Estimates from a network trained on simulations for materials that may not exist (not simulated directly):

- zinc-blende indium mononitride, native N interstitial: ML-r2SCAN with HSE06 band edges (remark: further charges may be stable) (0/1+) defect level above the top of the valence band 0.61 eV
- orthorhombic LaYB4C2 (Pbam, orthorhombic), (0 0 1) facet: ML-r²SCAN work function 2.65 eV
- monoclinic CsBiGeO4 (P2_1/m, monoclinic), (1 0 0) facet: ML-r2SCAN+rVV10 surface energy 0.24 J/m^2
- cubic elemental manganese (P4_132, cubic), dilute-limit Rh incorporation: ML-r²SCAN solution energy E_sol (elemental solute reference) -0.98 eV
- amorphous Ge–Si–S (8 at.% Ge, 11 at.% Si and 81 at.% S): ML-r2SCAN+rVV10 (remark: a learned potential made the glass) mass density ρm 2.13 g/cm^3
- orthorhombic Ag2O3(010) on a monoclinic InGa3N4(010) [wurtzite (11-20)] substrate: ML-r2SCAN+rVV10 with HSE06 band edges Ev(Ag2O3) - Ev(InGa3N4) -0.60 eV
- orthorhombic Y2Cu2O5 (Pnma, orthorhombic), (0 1 0) facet: ML-r²SCAN E_vac − E_VBM 4.33 eV
- monoclinic Sc3CoW6O20 (P2_1/m, monoclinic): ML-HSE06 high-frequency dielectric constant 6.03